However they are worded, all statements below give machine-learned estimates of the named method's results, not calculations or measurements. Some random noise has been added.

Method: ML-r2SCAN; property: segregation energy (negative when the best interface site is more stable than a site inside the semiconductor); structure: one H atom in an interstitial position at the junction of GdSi2 and Ge(001) (remark: an idealized interface); value: -1.7 eV.
The ML-r2SCAN result for the interface segregation energy (referenced to the dopant inside the semiconductor, negative if the best interface site attracts it) of the C interstitial at the plane of contact between Hf5Ge3 and SiGe(001) (remark: an idealized interface) is -2.34 eV.
Applied to substitutional Al at the junction of AuGa (relaxed from COD 9008926) and SiGe(110) (remark: an idealized interface), ML-r2SCAN gives the interfacial dopant segregation energy as -0.9 eV.
System: the Se_Si substitutional defect at the buried interface of Er2Pt (relaxed from COD 1524412)-covered Si(001) (remark: an idealized interface); functional: ML-r2SCAN; segregation energy (best interface site versus semiconductor bulk, negative values favour pile-up): -3.13 eV.
The ML-r2SCAN number for the solute segregation energy (energy with the dopant at its preferred interface site less that with it in the semiconductor) of N occupying one Si site located at the Si(001)/Ga (α-gallium) boundary (remark: an idealized interface) is -2.1 eV.
What does ML-r2SCAN give for the dopant segregation energy of a single Be atom replacing Si at the interface of Si(001) with an overlayer of AuCu3 (remark: an idealized interface)? -1.7 eV.
Our ML-r2SCAN estimate of the segregation energy (best interface site versus semiconductor bulk, negative values favour pile-up) for an interface between La3In and Si(001) containing Se on a host lattice site (remark: an idealized interface) is -4.00 eV.
The dopant segregation energy that ML-r2SCAN assigns to the C-on-Si substitution in the interfacial region of Bi/Si(111) (remark: an idealized interface) is 0.1 eV.
Property: interfacial segregation energy (energy at the preferred interface site, taking the semiconductor interior as zero); system: interstitial H at the boundary between Si(111) and a film of MgPd (remark: an idealized interface); ML-r2SCAN value: -1.1 eV.
Going by ML-r2SCAN, the segregation energy (energy change on moving the dopant from inside the semiconductor to its most stable interface site) for the S interstitial at the buried interface of TaC-covered Si(110) (remark: an idealized interface) should be -2.58 eV.
The table lists the ML-r2SCAN solute segregation energy (energy with the dopant at its preferred interface site less that with it in the semiconductor) for the H_i defect at the buried interface of Ni3Ge (Cu3Au type)-covered Si(001) (remark: an idealized interface) as about -0.97 eV.
For the minimum segregation energy (interface minus semiconductor interior, at the most favourable site) of substitutional Mg at the interface between NiSi2 and Ge(111) (remark: an idealized interface), ML-r2SCAN yields about -0.89 eV.
When an interstitial Cl atom at an interface site in the Ca/Si(110) stack (remark: an idealized interface) is treated with ML-r2SCAN, the segregation energy (minimum dopant energy over interface sites minus its energy within the semiconductor) is -6.0 eV.
